{"compound": "orthorhombic NiThH", "space_group": "Cmcm", "method": "ML-r2SCAN", "interband ε2 at 1 eV": 32.3}
{"compound": "orthorhombic AuRh5P2", "space_group": "Immm", "method": "ML-r2SCAN", "interband ε2 at 1 eV": 39.0}
{"compound": "orthorhombic Al4OsMo2B2", "space_group": "Cmmm", "method": "ML-r2SCAN", "interband ε2 at 1 eV": 14.8}
{"compound": "monoclinic Sc5Ge4Se14", "space_group": "C2/m", "method": "ML-r2SCAN+rVV10", "interband ε2 at 1 eV": 1.20}
{"compound": "tetragonal AgMg2Sc", "space_group": "I4/mmm", "method": "ML-r2SCAN", "interband ε2 at 1 eV": 36.2}
{"compound": "monoclinic InZr5DyGe5", "space_group": "C2/m", "method": "ML-r2SCAN", "interband ε2 at 1 eV": 30.0}
{"compound": "tetragonal Ge2CLiN", "space_group": "P4/mmm", "method": "ML-r2SCAN", "interband ε2 at 1 eV": 5.59}
{"compound": "orthorhombic PtAlNb2", "space_group": "Cmmm", "method": "ML-r2SCAN", "interband ε2 at 1 eV": 40.8}
{"compound": "tetragonal ZnGa5", "space_group": "I4/mcm", "method": "ML-r2SCAN", "interband ε2 at 1 eV": 95}
{"compound": "tetragonal Au2RuSnCa", "space_group": "P4/nmm", "method": "ML-r2SCAN", "interband ε2 at 1 eV": 33.8}
{"compound": "orthorhombic Hf6Ni3Ge6Rh", "space_group": "Pnnn", "method": "ML-r2SCAN", "interband ε2 at 1 eV": 31.1}
{"compound": "orthorhombic SbZnGa3", "space_group": "Pbam", "method": "ML-r2SCAN", "interband ε2 at 1 eV": 74}
{"compound": "orthorhombic Tc2Ga4Zr9Ge", "space_group": "I212121", "method": "ML-r2SCAN", "interband ε2 at 1 eV": 38.5}
{"compound": "Ba2Au5Pt3", "space_group": "P-4m2", "method": "ML-r2SCAN", "interband ε2 at 1 eV": 23.9}
{"compound": "tetragonal InMn2", "space_group": "P4/nmm", "method": "ML-r2SCAN", "interband ε2 at 1 eV": 33.9}
{"compound": "trigonal Pd7Ir7Sn2Al2", "space_group": "P-3m1", "method": "ML-r2SCAN", "interband ε2 at 1 eV": 49.2}